Rough figures, taken from calculations and perturbed at random

The Ge_Ga substitutional defect paired with substitutional F on the N site at nearest-neighbour distance in wurtzite GaN in P63mc was studied in approximate HSE06, where its neutral-state association energy equals 0.86 eV.
Within approximate HSE06, a C atom occupying a Si site next to a vacancy on the Si site in 4H-SiC (remark: C_Si–v_Si can rearrange into a lower defect; v_Si can rearrange into a lower defect) is found to have a binding energy with pair and constituents neutral of 0.15 eV.